a Bi (0001)/BaWO4 (101) (scheelite structure) stack was studied in ML-r2SCAN+rVV10 (remark: this method failed a lab check), where its work of separation equals 0.24 J/m².

Within ML-r2SCAN+rVV10, an Ir (111)/VB (101) (CrB structure) stack (remark: this method failed a lab check) is found to have a work of separation of 5.01 J/m².

Within ML-r2SCAN+rVV10, NiAl(110) on ScPO4(100) (zircon structure) (remark: this method failed a lab check) is found to have a work of separation of 0.60 J/m².

an Ir (111)/V-terminated V2AlC (0001) (211 MAX structure) stack was studied in ML-r2SCAN+rVV10 (remark: this method failed a lab check), where its work of separation equals 6.46 J/m².

Within ML-r2SCAN+rVV10, an Ir (111)/CoSi (001) (FeSi structure) stack (remark: this method failed a lab check) is found to have a work of separation of 4.32 J/m².

NiAl(110) on SiO2(001) (α-cristobalite structure) was studied in ML-r2SCAN+rVV10 (remark: this method failed a lab check), where its work of separation equals 1.72 J/m².

Within ML-r2SCAN+rVV10, a CuAu (101)/BaO (001) (rock salt structure) stack (remark: this method failed a lab check) is found to have a work of separation of 0.84 J/m².

a La (111)/NbC (001) (rock salt structure) stack was studied in ML-r2SCAN+rVV10 (remark: this method failed a lab check), where its work of separation equals 2.40 J/m².

Within ML-r2SCAN+rVV10, a Pd (001)/ZnF2 (110) (rutile structure) stack (remark: this method failed a lab check) is found to have a work of separation of 0.78 J/m².

Ag(111) on W5Si3(101) (W5Si3 structure) was studied in ML-r2SCAN+rVV10 (remark: this method failed a lab check), where its work of separation equals 2.50 J/m².

a TiN (001)/Sc-terminated ScB2 (0001) (aluminium diboride structure) stack was studied in ML-r2SCAN+rVV10 (remark: this method failed a lab check), where its work of separation equals 2.27 J/m².

Within ML-r2SCAN+rVV10, a Zn (0001)/TaC (001) (rock salt structure) stack (remark: this method failed a lab check) is found to have a work of separation of 1.32 J/m².

CuAu(101) on Li2O(110) (antifluorite structure) was studied in ML-r2SCAN+rVV10 (remark: this method failed a lab check), where its work of separation equals 1.01 J/m².

an Al3Sc (111)/ZnAl2O4 (001) (spinel structure) stack was studied in ML-r2SCAN+rVV10 (remark: this method failed a lab check), where its work of separation equals 1.05 J/m².

a Cu (111)/Pd-terminated PdCoO2 (0001) (delafossite structure) stack was studied in ML-r2SCAN+rVV10 (remark: this method failed a lab check), where its work of separation equals 4.15 J/m².

Within ML-r2SCAN+rVV10, Bi(0001) on NaCl(001) (rock salt structure) (remark: this method failed a lab check) is found to have a work of separation of 0.21 J/m².